Pt$_{3}$RuLa$_{2}$Ge$_{4}$ [P-4m2]; ML-r2SCAN; ρ(300 K) 28.9 micro-ohm cm
HgFe$_{2}$LiNa$_{2}$B$_{2}$F$_{16}$ [P1]; ML-r2SCAN+U (remark: without LO-TO splitting); top zone-centre optical mode 1116 cm^-1
Im-3m Ta(110) on an Ia-3 Lu$_{2}$O$_{3}$(110) substrate; ML-r2SCAN+rVV10 with HSE06 band edges (remark: this method failed a lab check); n-type Schottky barrier height 1.34 eV
TbAgS2 [P-421m]; ML-r2SCAN+rVV10; formation energy -1.58 eV/atom
interface between crystalline NbSrN$_{2}$ and a-SiO$_{2}$; ML-r2SCAN (remark: a learned potential made the glass; this method failed a lab check); metal gate effective work function 3.01 eV
IrCa$_{2}$Ge$_{6}$ (100) surface [Cmce]; ML-r2SCAN; surface energy 0.99 J/m^2
ScAlZn3Ag2 [P3]; ML-r2SCAN; ρ(300 K) 23.1 micro-ohm cm
a-Si$_{0.76}$Y$_{0.24}$O$_{0.9}$N$_{0.65}$; ML-r2SCAN with HSE06's shift (remark: a learned potential made the glass; this method failed a lab check); predicted E$_{g}$ (Tauc) 4.83 eV
Ca(111) on VB(101) (CrB structure); ML-r2SCAN+rVV10 (remark: this method failed a lab check); W$_{sep}$ 2.28 J/m^2
Al$_{4}$PbCaO$_{8}$ [Imm2]; ML-r2SCAN; formation energy -3.02 eV/atom
P6$_{3}$mc AlN(10-10) on top of Fd-3m Ge(110), coincidence cell 4; ML-r2SCAN+rVV10 with HSE06 band edges; valence band step from Ge to AlN -3.00 eV
Ga$_{2}$SrSb$_{2}$ [P2/m], paired Sr-on-Ga and Ga-on-Sr antisites, charge: 0; ML-r2SCAN+rVV10; energy required to interchange two atoms on nearby lattice sites 2.55 eV